Estimates for ideal, clean interfaces

cubic HfRu(110)/half-Heusler TmNiSb(110); surrogate r2SCAN+rVV10 (remark: this method failed a lab check: work of separation); work of separation 3.39 J/m²
face-centered cubic platinum(100)/hexagonal Ti<sub>2</sub>InN(0001); surrogate r2SCAN+rVV10; work of separation 6.96 J/m²
hexagonal beryllium(0001)/trigonal Sb<sub>2</sub>Te(0001); surrogate r2SCAN+rVV10; work of separation 0.68 J/m²
cubic LaPt<sub>2</sub>(110)/tetragonal barium titanate (110); surrogate r2SCAN+rVV10 (remark: this method failed a lab check: work of separation); work of separation 1.64 J/m²